These calculated values have been blurred a little, so none is exact.

Evaluating the segregation energy relative to bulk germanium for Tl in place of Ge or Si at the interface of Ge on Si(111) (1.95×10¹⁴ per cm²) with approximate DFT-HSE06 gives 0.0 eV.
When a Hf₅Ga₃/Si(100) Schottky junction (remark: this method failed its lab check) is treated with approximate r²SCAN with HSE06 band edges, the p-type Schottky barrier is about 0.63 eV.
We report the approximate DFT-r2SCAN association energy (energy cost of separating the pair) for (F_{O}-Ta_{Hf})²⁻ from F_{O}⁺ + Ta_{Hf}³⁻ for F incorporated on the O sublattice complexed with Ta incorporated on the Hf sublattice in HfZrO₄ (Pc, no. 7, an ordered alloy) (remark: some electrons of Ta_Hf(-3) may be the host's own) as 0.56 eV.
The entry for the chlorine interstitial at the interface between In₀.₅Al₀.₅As and the In₀.₅Ga₀.₅As(001) substrate (1.44×10¹⁴ per cm²) records the approximate DFT-r2SCAN dopant energy at the interface relative to that in bulk In₀.₅Ga₀.₅As as -0.1 eV.
When NiSb2 on O-terminated diamond(111) (remark: this method failed its lab check) is treated with approximate r²SCAN with HSE06 band edges, the n-type Schottky barrier is 4.57 eV.
Within the approximate DFT-HSE06 approximation, the metastable (0/−) CTL above the VBM for Al incorporated on the Y sublattice complexed with Si incorporated on the Y sublattice in C-type Y₂O₃ takes the value about 4.89 eV.
The relative energy of the most stable configuration found at 4.83 Å separation (q = 0, closest pair set to zero) that approximate DFT-r2SCAN assigns to N incorporated on the O sublattice complexed with Ta incorporated on the Sn sublattice in rutile SnO₂ (P4₂/mnm, no. 136) is about 0.3 eV.
The dopant energy at the interface relative to that in bulk In₀.₂₅Ga₀.₇₅N for substitutional P on the N site at the In₀.₂₅Ga₀.₇₅N/GaN(0001) interface (2.85×10¹⁴ per cm²), according to approximate DFT-r2SCAN, is about -0.1 eV.
The approximate HSE06+SOC value of the ΔEc (second layer relative to the first layer) for the junction between GaAs and Ge, pseudomorphic on GaAs(110) (remark: this method failed a lab check: barrier for electrons) is about -0.3 eV.
If you need the upper limit of the migration energy within the (1 1 0) plane for vacancy-assisted diffusion of substitutional Ga on Ge sites in rutile GeO₂ (q=-5) (remark: The guest and the vacancy have formal charges of one sign, so they may repel, and be kept together only by the definition), approximate DFT-r2SCAN gives about 3.00 eV.
Going by approximate DFT-HSE06, the association energy (energy cost of separating the pair) for (F_{C}-Ge_{Si})⁺ from F_{C}⁺ + Ge_{Si}⁰ for F incorporated on the C sublattice complexed with Ge incorporated on the Si sublattice in 4H-SiC (P6₃mc, no. 186) should be about 0.6 eV.
Our approximate DFT-r2SCAN estimate of the segregation energy relative to bulk silicon for Tl incorporated on Ge or Si sites at the boundary between the Si₀.₅Ge₀.₅ layer and the underlying Si(110) (1.19×10¹⁴ per cm²) (remark: the alloy is an ordered stand-in) is -0.1 eV.
System: the junction between Zn₀.₅₆₂₅Mg₀.₄₃₇₅S₀.₃₇₅Te₀.₆₂₅ and Cd₀.₃₇₅Mg₀.₆₂₅Se₀.₈₁₂₅Te₀.₁₈₇₅, pseudomorphic on GaSb(001); functional: approximate HSE06+SOC; ΔEv (first layer relative to the second layer): 0.38 eV.
The approximate DFT-r2SCAN functional places the relative energy of the most stable configuration found at 3.42 Å separation (q = -1, closest pair set to zero) for Ga incorporated on the Al sublattice complexed with N incorporated on the O sublattice in θ-Al₂O₃ (C2/m, no. 12) at about 0.3 eV.
[approximate DFT-r2SCAN] The E_seg at the most stable site for In solute in Ru at 400 K is -1.28 eV.
